Machine-learning estimates, not calculations

When orthorhombic TlF(001) deposited on tetragonal MgF2(100) is calculated with ML-r2SCAN+rVV10, the ideal work of separation is 0.2 J m-2.
We ran ML-r2SCAN+rVV10 on rock-salt InTe(100) deposited on β-BeO2H2(001) (remark: this method failed a lab check: work of separation) and found that its ideal work of separation is 0.4 J m-2.
When cubic Cu3VS4(110) deposited on TiO2(101) [I4_1/amd] is calculated with ML-r2SCAN+rVV10, the ideal work of separation is 0.7 J m-2.
When tetragonal Hf2Ge(112) deposited on trigonal CaMg2Sb2(0001) is calculated with ML-r2SCAN+rVV10 (remark: this method failed a lab check: work of separation), the ideal work of separation is 1.6 J m-2.